Predictions of a model fitted to DFT for materials that may not exist (not calculations).

tetragonal Li2Cu2O3 (I4/mmm) by ML-r2SCAN+U => formation energy from the elements -1.29 eV atom⁻¹
tetragonal Pr8O7F8 (P-4m2), V_Pr[0], in the praseodymium-rich limit by ML-r2SCAN+rVV10 => E_f 3.19 eV
trigonal K5Pr2PdBr10Cl3 (P-3) by ML-r2SCAN+rVV10 => mh 7.8 m₀
Al3Cr on amorphous ZrO2 with 4.5 O/nm² between them by ML-r2SCAN (remark: a learned potential made the glass; this method failed a lab check) => effective work function of the metal on the dielectric 3.62 eV
monoclinic BaCuBS3 (C2/m) by ML-HSE06 => predicted E_gap 2.13 eV
orthorhombic NaB2C5N (Amm2) by ML-r2SCAN => incompressibility 118 GPa
HfSi(001)/CaGe2O5(10-1) interface by ML-r2SCAN+rVV10 (remark: this method failed a lab check) => work per unit area to separate the interface into two free surfaces 2.23 J/m²
K2PuI2Cl4 (C2/m) by ML-r2SCAN+U => formation energy from the elements -1.91 eV atom⁻¹
Au (gold), Te as a dilute alloying solute by ML-r2SCAN => solution energy E_sol (elemental solute reference) 0.92 eV
junction between Ga0.625In0.375N and Al0.9375In0.0625N, coherently strained to (0001)-oriented AlN by ML-HSE06 + SOC (remark: this method failed a lab check) => conduction band discontinuity ΔEc (positive if higher in In0.0625Al0.9375N) 1.72 eV
hexagonal V6NiSn2 (P-62m), Vac_Ni[0], in the nickel-rich limit by ML-r2SCAN => E_f 1.95 eV
single-layer SnSe2/Pt(110) interface by ML-r2SCAN+rVV10 => unrelaxed work of separation W_sep 2.59 J/m²
orthorhombic HfCoGe (Pnma) by ML-PBEsol => formation energy from the elements -0.74 eV atom⁻¹
amorphous Si44Ti26La17Sr13 oxide by ML-r2SCAN+rVV10 (remark: a learned potential made the glass) => mass density (ρ) 3.82 g/cm^3
CaIn2AgSe3F3 (C2/c) by ML-r2SCAN => G 18.0 GPa
orthorhombic Ca4Cu3Si (100) surface (Pmm2) by an ML model of the study of adsorption in HSE06+D4 (starting from r2SCAN's structures) => adsorption energy E_ads of CO calculated using HSE06 with the D4 dispersion correction -1.54 eV